{"compound": "Ni2AuCa5", "space_group": "I4/mcm, #140", "method": "ML-r2SCAN", "interband ε_2 at 1.25 eV": 22}
{"compound": "Cr4Cu2Sc3", "space_group": "C2/m, #12", "method": "ML-r2SCAN", "interband ε_2 at 1.25 eV": 29}
{"compound": "AuCo3Ca2Sb4", "space_group": "P-4m2, #115", "method": "ML-r2SCAN+rVV10", "interband ε_2 at 1.25 eV": 19}
{"compound": "AlCuCoTa", "space_group": "F-43m, #216", "method": "ML-r2SCAN", "interband ε_2 at 1.25 eV": 43}